Estimated by a model fitted to DFT

## P6/mmm LaGa2(0001)/Cmcm TiSi2(010) stack
ML-predicted r2SCAN+rVV10 results
ideal work of separation (W_sep): 3 J m-2

## R-3m CaGa2As2(10-14)/Cmm2 V2MoO8(010) stack
ML-predicted r2SCAN+rVV10 results
ideal work of separation (W_sep): 1.6 J m-2